According to ML-r²SCAN+U, a (001) slab of tetragonal SrV4O9 (P4/n, tetragonal) (from the bulk band edges) has an ionization potential of 3.76 eV.